Q: What does ML-r2SCAN with HSE06 band edges give for interstitial Ca in Ba5Sr2CaP12 in Cmc21 (remark: further charges may be stable)?
A: The ε(+1/0) − E_v is 1.39 eV.

Task: estimate the ML-r2SCAN with HSE06 band edges result for N incorporated on the O sublattice in SrY2Si3O10 in P-1 (remark: further charges may be stable).
Answer: ε(+1/0) − E_v 1.55 eV

Task: estimate the ML-HSE06 result for Sr incorporated on the Cs sublattice in CsNaTe in P4/nmm (remark: further charges may be stable).
Answer: ε(+1/0) − E_v 2.88 eV

Task: estimate the ML-r2SCAN with HSE06 band edges result for H on O's site in CuNbO3 in C2/m (remark: further charges may be stable).
Answer: ε(+1/0) − E_v 1.60 eV

Task: estimate the ML-HSE06 result for Zr on Y's site in BaY4Si5O17 in P21/m (remark: further charges may be stable).
Answer: ε(+1/0) − E_v 5.41 eV

Q: What does ML-HSE06 give for Se incorporated on the P sublattice in Y2SiAg2P12 in Cm (remark: further charges may be stable)?
A: The ε(+1/0) − E_v is 0.88 eV.

Task: estimate the ML-HSE06 result for N on the H site in C6H8N2O3 in P-1 (remark: further charges may be stable).
Answer: ε(+1/0) − E_v 0.59 eV

Q: What does ML-HSE06 give for vanadium incorporated on the Sc sublattice in FrSc5Se8 in C2/m (remark: further charges may be stable)?
A: The ε(+1/0) − E_v is 0.01 eV.

Task: estimate the ML-r2SCAN with HSE06 band edges result for Li incorporated on the Sn sublattice in Cu2SnSeS2 in Cmc2_1 (remark: further charges may be stable).
Answer: ε(+1/0) − E_v 0.16 eV

Task: estimate the ML-r2SCAN with HSE06 band edges result for F incorporated on the O sublattice in Sr3(PO4)2 in R-3m (remark: further charges may be stable).
Answer: ε(+1/0) − E_v 4.91 eV

Task: estimate the ML-r2SCAN+rVV10 with HSE06 band edges result for P vacancy in CdBeSn2P4 in I-4 (remark: further charges may be stable).
Answer: ε(+1/0) − E_v 0.43 eV

Q: What does ML-HSE06 give for As on Zn's site in Zn8SbAs7 in F-43m (remark: further charges may be stable)?
A: The ε(+1/0) − E_v is 0.50 eV.

Task: estimate the ML-HSE06 result for Cu incorporated on the Mg sublattice in MgBeSn2P4 in I-4 (remark: further charges may be stable).
Answer: ε(+1/0) − E_v 0.09 eV

Q: What does ML-r2SCAN+rVV10 with HSE06 band edges give for a H interstitial in Se in P3_121 (remark: further charges may be stable)?
A: The ε(+1/0) − E_v is 0.66 eV.

Q: What does ML-r2SCAN+rVV10 with HSE06 band edges give for the O vacancy in RbAgO in I4/mmm (remark: further charges may be stable)?
A: The ε(+1/0) − E_v is 0.71 eV.

Task: estimate the ML-r2SCAN+rVV10 with HSE06 band edges result for a H interstitial in MgHg2S3 in Cmc2_1 (remark: further charges may be stable).
Answer: ε(+1/0) − E_v 1.71 eV

Q: What does ML-DD-RSH-CAM give for a Li self-interstitial in Li2CuSb in P4/nmm (remark: further charges may be stable)?
A: The ε(+1/0) − E_v is 0.49 eV.

Q: What does ML-r2SCAN with HSE06 band edges give for the Cl vacancy in SrClI in P4/nmm (remark: further charges may be stable)?
A: The ε(+1/0) − E_v is 3.89 eV.

Task: estimate the ML-HSE06 result for Te on the Sr site in SrAg2Te2 in Pnma (remark: further charges may be stable).
Answer: ε(+1/0) − E_v 0.06 eV

Q: What does ML-r2SCAN+rVV10 with HSE06 band edges give for Cl incorporated on the Se sublattice in SiSe2 in P2_1/c (remark: further charges may be stable)?
A: The ε(+1/0) − E_v is 1.80 eV.

Task: estimate the ML-HSE06 result for N incorporated on the O sublattice in Ba6SrZr(BO3)6 in R-3 (remark: further charges may be stable).
Answer: ε(+1/0) − E_v 0.79 eV

Q: What does ML-HSE06 give for Sm incorporated on the Sr sublattice in CaFe2O4-type SrSc2O4 (remark: further charges may be stable; 4f levels left out)?
A: The ε(+1/0) − E_v is 4.93 eV.

Task: estimate the ML-r2SCAN with HSE06 band edges result for the O vacancy in Rb2ScInO4 in P-3m1 (remark: further charges may be stable).
Answer: ε(+1/0) − E_v 3.07 eV

Q: What does ML-HSE06 give for Cl incorporated on the Se sublattice in GeIrSe in P2_1 (remark: further charges may be stable)?
A: The ε(+1/0) − E_v is 0.71 eV.

Task: estimate the ML-HSE06 result for Cr incorporated on the Nb sublattice in InNbS4 in I-4 (remark: further charges may be stable).
Answer: ε(+1/0) − E_v 0.15 eV

Task: estimate the ML-r2SCAN with HSE06 band edges result for S on Hg's site in HgZnS2 in Pna21 (remark: further charges may be stable).
Answer: ε(+1/0) − E_v 0.58 eV

Q: What does ML-r2SCAN+rVV10 with HSE06 band edges give for interstitial S in MgHg3S4 in P-43m (remark: further charges may be stable)?
A: The ε(+1/0) − E_v is 0.67 eV.

Task: estimate the ML-r2SCAN with HSE06 band edges result for Nb incorporated on the Mo sublattice in LuMoN3 in C2/c (remark: further charges may be stable).
Answer: ε(+1/0) − E_v 0.52 eV

Q: What does ML-r2SCAN with HSE06 band edges give for a H interstitial in Ga4TiO8 in C2/m (remark: further charges may be stable)?
A: The ε(+1/0) − E_v is 3.55 eV.

Q: What does ML-DD-RSH-CAM give for a Hf self-interstitial in B4Hf3O12 in P-1 (remark: further charges may be stable)?
A: The ε(+1/0) − E_v is 6.73 eV.

Q: What does ML-r2SCAN with HSE06 band edges give for P incorporated on the Ge sublattice in Sr2CrGeN4 in I-4 (remark: further charges may be stable)?
A: The ε(+1/0) − E_v is 1.87 eV.

Q: What does ML-r2SCAN+rVV10 with HSE06 band edges give for F incorporated on the Se sublattice in CaSe in Fm-3m (remark: further charges may be stable)?
A: The ε(+1/0) − E_v is 2.86 eV.